Machine-learning estimates, not calculations

P4/nmm TaMoN(001) on I4/mmm Cs2HgO2(101) | estimated r2SCAN+rVV10 (remark: this method failed a lab check: work of separation) | ideal work of separation (W_sep) 0.71 J/m²
CsPbF3 (100) [Pm-3m] covered by Pd4Se (001) [P-42_1c] | estimated r2SCAN+rVV10 (remark: this method failed a lab check: work of separation) | ideal work of separation (W_sep) 0.87 J/m²
VS4 (11-1) [C2/c] covered by RuAl (110) [Pm-3m] | estimated r2SCAN+rVV10 (remark: this method failed a lab check: work of separation) | ideal work of separation (W_sep) 1.88 J/m²
PdS (110) [P4_2/m] covered by ThNiSn (110) [F-43m] | estimated r2SCAN+rVV10 | ideal work of separation (W_sep) 2.63 J/m²
AuZn (110) [Pm-3m] covered by Ti3SiC2 (0001) [P6_3/mmc] | estimated r2SCAN+rVV10 | ideal work of separation (W_sep) 3.86 J/m²
P63/mmc MnTe(0001) on I4/mmm Ba2HfS4(110) | estimated r2SCAN+rVV10 | ideal work of separation (W_sep) 0.71 J/m²
Cu2CdSnS4 (103) [I-42m] covered by Sn (101) [I4_1/amd] | estimated r2SCAN+rVV10 (remark: this method failed a lab check: work of separation) | ideal work of separation (W_sep) 0.92 J/m²
P-3m1 SrMg2Sb2(10-11) on I4/mmm RbAgO(110) | estimated r2SCAN+rVV10 | ideal work of separation (W_sep) 0.61 J/m²
C (100) [Fd-3m] covered by ZrC (100) [Fm-3m] | estimated r2SCAN+rVV10 (remark: this method failed a lab check: work of separation) | ideal work of separation (W_sep) 4.55 J/m²
P63/mmc AuSn(10-11) on Fm-3m NbC(100) | estimated r2SCAN+rVV10 | ideal work of separation (W_sep) 1.61 J/m²
LaPt2 (100) [Fd-3m] covered by Zr3O (10-11) [R-3c] | estimated r2SCAN+rVV10 | ideal work of separation (W_sep) 3.72 J/m²
BP (100) [F-43m] covered by Tc (10-10) [P6_3/mmc] | estimated r2SCAN+rVV10 (remark: this method failed a lab check: work of separation) | ideal work of separation (W_sep) 4.56 J/m²
Cu (001) bonded to WSi2 (101) | estimated r2SCAN+rVV10 (remark: this method has passed no lab check, and failed one on pairs that react) | separation work 3.23 J/m²
La (001) bonded to AlN (11−20) | estimated r2SCAN+rVV10 (remark: this method failed its lab check) | separation work 1.88 J/m²
Pm-3m ErMg(111) on P63/mmc VP(10-10) | estimated r2SCAN+rVV10 | ideal work of separation (W_sep) 2.8 J/m²
CaGe2O5 (010) [P-1] covered by AlB2 (0001) [P6/mmm] | estimated r2SCAN+rVV10 (remark: this method failed a lab check: work of separation) | ideal work of separation (W_sep) 1.06 J/m²